Crystal; Symmetry; System; Functional; Remark; Result
SrMg5In12Sn16; P4/nmm; -; ML-DFT-LDA; -; shear modulus μ 11.6 GPa
Li₂CuNi₂AgBi₂O₄; No. 164; -; ML-hybrid DFT (HSE06); -; predicted VBM–CBM gap 0.00 eV
Pd₅InSe; No. 123; neutral Se vacancy, Se-rich chemical potentials; ML-DFT (r2SCAN); -; ΔE_f 1.76 eV
interface of KTa₀.₇₅Nb₀.₂₅O₃ with Ba₀.₅Pb₀.₅Hf₀.₂₅Sn₀.₇₅O₃ on PrScO₃(001); -; -; an ML model of a dielectric-dependent hybrid + SOC; this method failed a lab check; barrier height for holes going from the first layer to the second layer -0.19 eV
ScAgAl5; P4/mmm; -; ML-DFT (r2SCAN); -; formation energy -0.23 eV per atom
film of GaP(110) [F4̄3m] on MgAl₂Se₄(0001) [R3̄m]; -; -; ML-r2SCAN+rVV10; this method failed a lab check; separation work 0.21 J/m²
ZnInSbTe; No. 160; -; ML-r2SCAN+rVV10; without LO-TO splitting; highest-frequency Γ mode without LO–TO splitting 194 cm^-1
ML Bi₂Te₃ on an In(001) electrode; -; -; ML-r2SCAN+rVV10 with HSE06 band edges; this method failed a lab check; electron injection barrier -0.75 eV
Nb₉Mg₂₆Sn₉; No. 8; -; ML-DFT (PBEsol); -; predicted VBM–CBM gap 0.00 eV
Ni₃Pt₁₃; No. 38; neutral Ni vacancy, Ni-rich chemical potentials; ML-DFT (r2SCAN); -; ΔE_f 0.99 eV
bilayer AgCIn2H3; -; -; ML-r2SCAN+rVV10; this method failed a lab check; interfacial work of separation 0.351 J/m²
non-crystalline Ca₁₉.₃Si₁₈.₅Y₅.₁O₄₃.₄N₁₃.₇; -; -; ML-r2SCAN with HSE06's shift; "a learned potential made the glass; this method failed a lab check"; predicted E_g (Tauc) 4.77 eV
Mg16Al12P; R3m; -; ML-DFT (r2SCAN); -; unscreened plasma frequency 3.45 eV
Rh(111) on MoSi2(001) (molybdenum disilicide structure); -; -; ML-r2SCAN+rVV10; this method failed a lab check; ideal work of separation (W_sep) 5.08 J/m²
α-Li₃BO₃; -; (111) surface; ML-DFT (r2SCAN); -; ionization potential (IP) 5.08 eV
TeS; P3121; (11-20) surface; ML-r2SCAN+D4; -; surface energy σ 0.19 J/m²